Learned estimates of DFT results for real and hypothetical materials:

HfMn4Sn(110) surface (space group No. 216) | ML-DFT-r2SCAN | vacuum work function: 3.95 eV
ThIrSb3 (space group Pbcm), (021) surface | ML-DFT-r2SCAN | vacuum work function: 4.20 eV
Mn3Ag4Ir8Rh8 (space group P-43m), (110) surface | ML-DFT-r2SCAN | vacuum work function: 4.71 eV
La3InBi5(10-10) surface (space group No. 193) | ML-DFT-PBEsol | vacuum work function: 3.69 eV
NaMg3Rh5 (space group Immm), (012) surface | ML-DFT-r2SCAN | vacuum work function: 3.64 eV
Ac2TeI2(0001) surface (space group No. 166) | ML-r²SCAN+rVV10 | vacuum work function: 3.66 eV
U2Cu4As5 (space group I4/mmm), (001) surface | ML-DFT-r2SCAN | vacuum work function: 4.73 eV
MgNi3B2(10-12) surface (space group No. 180) | ML-DFT-r2SCAN | vacuum work function: 4.42 eV
CsGe7(0001) surface (space group No. 166) | ML-DFT-r2SCAN | vacuum work function: 1.71 eV
Fe7Ni5(010) surface (space group No. 65) | ML-DFT-r2SCAN | vacuum work function: 4.51 eV
Li2Ge(110) surface (space group No. 140) | ML-DFT (LDA) | vacuum work function: 3.18 eV
ZrAg6Te4Pd4Rh (space group C2/m), (001) surface | ML-r²SCAN+rVV10 | vacuum work function: 4.68 eV
Os8OC2(11-1) surface (space group No. 12) | ML-r²SCAN+rVV10 | vacuum work function: 5.10 eV
In2RuO6(110) surface (space group No. 136) | ML-DFT-r2SCAN | vacuum work function: 6.35 eV
CaY2Mg4Ga6Cu8(110) surface (space group No. 81) | ML-DFT-r2SCAN | vacuum work function: 3.53 eV
Sc7SiSe5 (space group Cmcm), (130) surface | ML-DFT-r2SCAN | vacuum work function: 3.18 eV
TiTa3S2(001) surface (space group No. 129) | ML-r²SCAN+rVV10 | vacuum work function: 4.12 eV
Sc4As2S3(010) surface (space group No. 8) | ML-r²SCAN+rVV10 | vacuum work function: 4.38 eV
W3Ge(310) surface (space group No. 223) | ML-DFT-r2SCAN | vacuum work function: 4.48 eV
HfTi3C4(221) surface (space group No. 65) | ML-DFT-r2SCAN | vacuum work function: 4.40 eV
Ge3SbTe2(130) surface (space group No. 15) | ML-r²SCAN+rVV10 | vacuum work function: 4.57 eV
ZnTa8P4 (space group I4/m), (100) surface | ML-DFT-r2SCAN | vacuum work function: 4.17 eV
Ta2AlBi (space group P42/mmc), (110) surface | ML-r²SCAN+rVV10 | vacuum work function: 4.25 eV
Co2HfZr(110) surface (space group No. 225) | ML-DFT-r2SCAN | vacuum work function: 4.00 eV
GeHgZn4(100) surface (space group No. 216) | ML-DFT-r2SCAN | vacuum work function: 4.28 eV
Ba6Co3O2(103) surface (space group No. 139) | ML-r²SCAN+rVV10 | vacuum work function: 2.26 eV
Mg2AgSn(001) surface (space group No. 123) | ML-DFT-r2SCAN | vacuum work function: 4.36 eV
HfSc(001) surface (space group No. 63) | ML-DFT-r2SCAN | vacuum work function: 3.80 eV
Mg3TlN(211) surface (space group No. 221) | ML-DFT-r2SCAN | vacuum work function: 3.57 eV
Hg3Te2S(100) surface (space group No. 44) | ML-r²SCAN+rVV10 | vacuum work function: 5.08 eV
Hf2CuAs2(10-1) surface (space group No. 12) | ML-DFT-r2SCAN | vacuum work function: 4.10 eV
MnIn8Ru6Au(010) surface (space group No. 9) | ML-DFT-r2SCAN | vacuum work function: 4.50 eV